ML estimates (not simulated directly).

ML-r2SCAN meta-GGA run on largely disordered ScSr gate on HfO₂ (remark: a learned potential made the glass; this method failed a lab check) finished: effective work function = 3.3 eV
ML-r2SCAN meta-GGA run on MoPd gate on HfO₂ (remark: a learned potential made the glass; this method failed a lab check) finished: effective work function = 4.3 eV
ML-r2SCAN meta-GGA run on Fe₃Os gate on SiO₂ (remark: a learned potential made the glass; this method failed a lab check) finished: effective work function = 4.3 eV
ML-r2SCAN meta-GGA run on Co₃Ag gate on ZrO₂ (remark: a learned potential made the glass; this method failed a lab check) finished: effective work function = 4.1 eV
ML-r2SCAN meta-GGA run on AuZr gate on HfO₂ (remark: a learned potential made the glass; this method failed a lab check) finished: effective work function = 3.6 eV
ML-r2SCAN meta-GGA run on largely disordered Ni₃Sr gate on SiO₂ (remark: a learned potential made the glass; this method failed a lab check) finished: effective work function = 3.1 eV
ML-r2SCAN meta-GGA run on crystalline NbHf gate on Al₂O₃ (remark: a learned potential made the glass; this method failed a lab check) finished: effective work function = 3.7 eV
ML-r2SCAN meta-GGA run on crystalline BiW gate on HfO₂ (remark: a learned potential made the glass; this method failed a lab check) finished: effective work function = 4.2 eV
ML-r2SCAN meta-GGA run on RuRh gate on SiO₂ (remark: a learned potential made the glass; this method failed a lab check) finished: effective work function = 4.5 eV
ML-r2SCAN meta-GGA run on Al₃Y gate on Al₂O₃ (remark: a learned potential made the glass; this method failed a lab check) finished: effective work function = 3.6 eV
ML-r2SCAN meta-GGA run on In₃Ga gate on HfO₂ (remark: a learned potential made the glass; this method failed a lab check) finished: effective work function = 4.0 eV
ML-r2SCAN meta-GGA run on Ir₃Sb gate on ZrO₂ (remark: a learned potential made the glass; this method failed a lab check) finished: effective work function = 4.7 eV